- hedenbergite (CaFeSi₂O₆), (311̄) surface, from the bulk band edges: ML-r2SCAN+U electron affinity 2.02 eV
- Pr₂ScN₃ (space group P3̄m1, trigonal), (101̄0) surface, from the bulk band edges: ML-hybrid DFT (HSE06) (remark: 4f levels left out) electron affinity 2.34 eV